Compound  Symmetry  Theory  Remark  Maximum zone-center phonon frequency (no LO-TO splitting) [cm^-1]
Cu3Ag  Cmcm  ML-r2SCAN  without LO-TO splitting  234